tungsten(110)/wurtzite-structured zinc oxide (10$\bar{1}$0) interface by ML-r2SCAN+rVV10 with HSE06 band edges -> electron barrier -0.18 eV
1L gallium selenide in contact with rhodium ditelluride by ML-r2SCAN+rVV10 with HSE06 band edges (remark: this method failed a lab check) -> electron barrier 1.46 eV
K2NaRhH6 (space group P-3m1) by ML-DFT-r2SCAN -> electronic permittivity 2.82
Sc3In2SbTeS10 (space group P21/m), interstitial H by an ML model of the study of a defect (r2SCAN+rVV10, against HSE06's band edges) (remark: further charges may be stable) -> defect's formation energy in mid-gap, under the growth that favours it 0.85 eV
junction between Ga$_{0.375}$In$_{0.625}$Sb and indium antimonide, pseudomorphic on In$_{0.875}$Al$_{0.125}$Sb(001) by ML-HSE06 + SOC (remark: this method failed a lab check) -> electron barrier from the first layer into the second 0.11 eV
molybdenum, nitrogen dissolved at low concentration by ML-DFT-r2SCAN -> heat of solution from its element 1.23 eV
pyrochlore thulium dititanate, antisite Ti on the Tm sublattice (TiTm), under the most favorable growth conditions for the defect by ML-r2SCAN with HSE06 band edges (remark: further charges may be stable) -> formation energy with Fermi level in mid gap -0.11 eV
LiNd2IrO6 (space group P-1) by ML-DFT-r2SCAN (remark: without LO-TO splitting) -> highest zone-center phonon 712 cm⁻¹
ScNi$_{4}$Pd (space group F$\bar{4}$3m, cubic) by ML-DFT-r2SCAN -> predicted band gap 0.00 eV
LiFe4N4 (space group P-3m1) by ML-DFT-r2SCAN -> predicted band gap 0.00 eV
amorphous Si55Y45 oxynitride with 48% N by ML-r2SCAN+rVV10 (remark: a learned potential made the glass) -> formation energy -2.45 eV/atom
a-Si$_{0.58}$Sr$_{0.35}$Ti$_{0.07}$O$_{1.65}$ by an ML model of a learned potential -> density 3.20 g/cm³
indium(101)/B-terminated CuAl2-structured ditantalum boride (001) interface by ML-r2SCAN+rVV10 (remark: this method failed a lab check) -> work of separation 2.15 J/m²
dinickel silicide contact to AlGaN$_{2}$(10$\bar{1}$0) by ML-r2SCAN with HSE06 band edges (remark: this method failed a lab check) -> electron barrier 1.79 eV
junction between InP$_{0.4375}$As$_{0.5625}$ and In$_{0.5}$Al$_{0.0625}$Ga$_{0.4375}$As, pseudomorphic on Ge(110) by ML-HSE06 + SOC (remark: this method failed a lab check) -> hole barrier from the first layer into the second -0.02 eV
neodymium tritelluride (space group Cmcm, orthorhombic) by ML-DFT-r2SCAN -> shear modulus 21.5 GPa
MgFe$_{2}$Ga (space group Fm$\bar{3}$m, cubic) by ML-DFT-r2SCAN -> formation energy 0.14 eV per atom
Sr$_{4}$FeNbO$_{8}$ (space group Cmmm, orthorhombic) by ML-r2SCAN+U -> bulk modulus 127 GPa
Be$_{5}$In$_{2}$Te$_{8}$ (space group P2, monoclinic), (011) slab by ML-r2SCAN+rVV10 -> surface energy 0.50 J/m²
calcium selenate (space group Cmcm, orthorhombic), O-site vacancy (VO) by ML-DD-RSH-CAM (remark: further charges may be stable) -> transition level above valence band (+1/0) 2.96 eV
YAu$_{3}$ (space group Cmce, orthorhombic) by ML-DFT-HSE06 -> predicted band gap 0.00 eV
niobium indium carbide (space group P6$_{3}$/mmc, hexagonal) by ML-PBEsol + SOC -> phonon-limited resistivity at 300 K 21.2 μΩ cm
Y$_{2}$AlCrO$_{6}$ (space group P2$_{1}$/c, monoclinic), (010) slab, from the bulk band edges by ML-r2SCAN+U -> ionization energy 5.90 eV
Ni$_{2}$Rh$_{4}$Zn$_{3}$ (space group C2/m, monoclinic), interchange of one Rh atom and one Zn atom, charge: 0 by ML-DFT-r2SCAN -> energy to exchange two nearby atoms 0.12 eV
V(110) on Li2O(111) (antifluorite structure) by ML-r2SCAN+rVV10 with HSE06 band edges -> electron barrier 3.84 eV
Sr$_{2}$AgZn$_{3}$Sn$_{4}$ (space group P$\bar{4}$m2, tetragonal), (001) slab by ML-DFT-r2SCAN -> adsorption energy of CO by r2SCAN -0.62 eV
Cs$_{3}$RbSi$_{2}$Ag$_{4}$S$_{8}$ (space group Pmmn, orthorhombic) by ML-DFT-r2SCAN -> electron effective mass 0.44 electron masses
Mg$_{4}$ZnCu$_{2}$Ag$_{15}$Bi$_{2}$ (space group Pmm2, orthorhombic) by ML-DFT-r2SCAN -> plasma frequency 4.92 eV
RbClO3 (space group Pm) by ML-DFT-r2SCAN -> electron effective mass 2.30 electron masses
a-Te$_{0.44}$Ge$_{0.37}$S$_{0.13}$Sb$_{0.06}$ by ML-r2SCAN+D3 (remark: a learned potential made the glass) -> formation energy -0.01 eV/atom
crystalline Nb3AgN4–amorphous Al2O3 interface, with 4.5 O/nm² at the interface by ML-DFT-r2SCAN (remark: a learned potential made the glass) -> unrelaxed work of separation 3.40 J/m²
a-Si$_{0.51}$Te$_{0.37}$Ti$_{0.12}$O$_{x}$ by ML-r2SCAN+rVV10 (remark: a learned potential made the glass) -> density 3.74 g/cm³